Properties predicted by machine learning (not first-principles results):

ML-r2SCAN run on RuMo4W [C2/m, monoclinic] finished: spectral reflectance R(λ) at 633 nm = 62.8 %
ML-r2SCAN run on Ba16Mn5Zn35Pd24 [P321, trigonal] finished: spectral reflectance R(λ) at 633 nm = 59.7 %
ML-r2SCAN run on Ca9La2In15Pd2Au12 [Immm, orthorhombic] finished: spectral reflectance R(λ) at 633 nm = 61.4 %
ML-r2SCAN run on V5Fe5Ir14 [C2/m, monoclinic] finished: spectral reflectance R(λ) at 633 nm = 65.6 %
ML-r2SCAN run on Sc4RuAg3 [P4/mmm] finished: spectral reflectance R(λ) at 633 nm = 46.8 %
ML-r2SCAN run on Ba2Y6Ga5Ir4 [Cmmm] finished: spectral reflectance R(λ) at 633 nm = 49.8 %
ML-r2SCAN run on Ca12Y5Fe18 [F222, orthorhombic] finished: spectral reflectance R(λ) at 633 nm = 51.8 %
ML-r2SCAN run on Hf2MoRu5Si2 [P4/mbm] finished: spectral reflectance R(λ) at 633 nm = 54.5 %